Estimates for ideal, clean interfaces

[ML-r2SCAN+rVV10] Ba₄As₂O(110) covered by LaSeF(0001): work of interfacial separation = 1.23 J/m²
[ML-r2SCAN+rVV10] LaRh(010) covered by Pt₂Si(101): work of interfacial separation = 2.52 J/m²